Within ML-r2SCAN+rVV10, Ta(110) on SnO2(110) (remark: this method failed a lab check) is found to have an adhesion energy Wad (capped at twice the metal's surface energy) of 3.28 J/m².